Estimates, from a fitted model

# ML-estimated enthalpy of formation ΔH_f [eV/at.]; ML-estimated total thermal conductivity [W/(m K)]; ML-estimated bulk modulus [GPa]; ML-estimated hardness [GPa]
rhenium fluoride ReF2 | -1.62 13.1 113 4.72
Pmna SbF4Sb3 | -1.40 7.6 26.1 1.62
calcium silicide CaSi3 | -0.29 18.1 70 6.1
GePt2 | -0.39 67 198 4.08
VZn2 intermetallic | -0.10 16.3 124 3.67
PIO | -0.86 3.01 13.5 1.63
TaReH4O4 | -1.41 2.98 52 4.13
S3P | -0.24 3.54 9.8 0.85
CrFeH2O5 | -1.50 3.16 49.1 3.98
LiNb3 intermetallic (Pm-3m) | 0.06 28.0 128 2.33
Ag10Y7 | -0.30 25.1 75 1.86
Ba0.7Sr0.3Pb3 | -0.45 10.5 34.3 0.94
nickel chromium silicide Ni2CrSi | -0.37 14.3 187 5.4
Ag3SCO3 | -0.66 0.67 43.8 1.33
platinum thallium bromide PtTl2Br4 | -0.73 0.50 14.2 0.53
MnTl1.93Al1.07 | 0.06 10.9 51 1.62
ScBr3 (scandium(III) bromide) (P63/m) | -1.99 1.64 14.7 0.90
CeCu2Sn2 intermetallic | -0.46 18.0 79 3.27
indium tungsten selenide InWSe3 | -0.54 2.52 39.5 2.53
Zn6Fe3Sb4P3 | -0.22 3.08 75 4.43
LaO3 | -2.44 2.49 111 5.2
CsSr3Ga6TcS16 | -1.28 0.93 37.1 3.53
Y5In24 | -0.34 31.7 54 1.17
YbBi intermetallic | -0.92 7.0 56 1.39